# A fitted model's guesses for real and hypothetical materials

formula; space group; system; theory; remark; result
SnIn3Sr2; Cm; -; ML-r2SCAN; -; predicted band gap with SOC 0.00 eV
Rh9Ru2Ni; P4/mmm; -; ML-r2SCAN; -; transport spin polarisation -12 %
Cs3NaCeFe2F12; P2/m; -; ML-r2SCAN+U; -; magnon bandwidth 2.6 meV
CuK2Sb; Cmcm; -; ML-r2SCAN; -; bandgap pressure coefficient αP 0 meV/GPa
RbSbBrF3; P-1; -; ML-r2SCAN shifted to the HSE06 gap; -; Δn at 589 nm 0.180
WRbSbO6; Ima2; Si_{Sb} defect; ML-r2SCAN with HSE06 band edges; further charges may be stable; Ec − ε(0/1−) 2.92 eV
Sr6AuY; P4/mmm; -; ML-r2SCAN; -; absorptive part of the interband relative permittivity at 3 eV 2.80
Nb2Pd3Te5; Pnma; -; ML-rev-vdW-DF2; -; density of states at the Fermi level 0.324 per eV per atom
Ba3NbAs3O; Pnma; Sn on As's site; ML-r2SCAN+rVV10, against HSE06's band edges; -; distance of the deepest charge transition level from the closer band edge 0.68 eV
LaNO3; Pnma; -; ML-r2SCAN; -; bulk modulus divided by modulus of rigidity 2.26
BiNaH4; I4/mcm; -; ML-r2SCAN; -; density of states effective mass of holes 0.70 m0
ScSr2BSe5; Cmc2_1; -; ML-r2SCAN; -; electron effective mass along the c axis 0.90 m0